At the ML-HSE06 + SOC level, Mg0.0625Cd0.0625Zn0.875O/Al0.125Ga0.875N on Al0.1875Ga0.8125N(0001) (remark: this method failed a lab check) shows a hole barrier from the first layer into the second of 0.2 eV.